Surrogate-model predictions

Task: estimate the ML-predicted r2SCAN+rVV10 result for the monoclinic InNbO4(010)/HfO2(001) (Pbca) interface.
Answer: ideal work of separation (W_sep) 2.44 J/m^2

Task: estimate the ML-predicted r2SCAN+rVV10 result for P-6m2 MoP(10-11) on P42/ncm AuBr(001) (remark: this method failed a lab check: work of separation).
Answer: ideal work of separation (W_sep) 0.95 J/m^2

Task: estimate the ML-predicted r2SCAN+rVV10 result for the tetragonal Zr3Te(100)/cubic TiRu(100) interface.
Answer: ideal work of separation (W_sep) 4.14 J/m^2

Task: estimate the ML-predicted r2SCAN+rVV10 result for the hexagonal Hf5Ge3(10-10)/orthorhombic InPO4(001) interface (remark: this method failed a lab check: work of separation).
Answer: ideal work of separation (W_sep) 3.1 J/m^2

Q: What does ML-predicted r2SCAN+rVV10 give for the orthorhombic Ba2ZnAs2(110)/cubic CaF2(111) interface?
A: The ideal work of separation (W_sep) is 0.3 J/m^2.

Task: estimate the ML-predicted r2SCAN+rVV10 result for the fcc Au(100)/1:2 ordered perovskite Ba3MgNb2O9(01-11) interface (remark: this method failed a lab check: work of separation).
Answer: ideal work of separation (W_sep) 0.95 J/m^2

Q: What does ML-predicted r2SCAN+rVV10 give for Sn(100) on SiO2(100) (rutile type) (remark: this method failed a lab check: a work of adhesion's change between two substrates)?
A: The separation work is 0.35 J/m^2.

Q: What does ML-predicted r2SCAN+rVV10 give for Rh(001) on TiAl-terminated antiperovskite-structured Ti3AlN(001) (remark: this method has passed no lab check, and failed one on pairs that react)?
A: The separation work is 5.13 J/m^2.

Q: What does ML-predicted r2SCAN+rVV10 give for the cubic BaNbO3(100)/tetragonal Cu2CdSiTe4(001) interface (remark: this method failed a lab check: work of separation)?
A: The ideal work of separation (W_sep) is 0.95 J/m^2.

Q: What does ML-predicted r2SCAN+rVV10 give for Ca(001) on Ta-ended Ta2N(0001) (ε-Fe2N structure) (remark: this method has passed no lab check, and failed one on pairs that react)?
A: The separation work is 2.35 J/m^2.

Task: estimate the ML-predicted r2SCAN+rVV10 result for the marcasite-type NiSb2(010)/B2 TiTc(110) interface.
Answer: ideal work of separation (W_sep) 2.49 J/m^2

Q: What does ML-predicted r2SCAN+rVV10 give for the fcc Rh(111)/hexagonal CdS(10-10) interface (remark: this method failed a lab check: work of separation)?
A: The ideal work of separation (W_sep) is 1.74 J/m^2.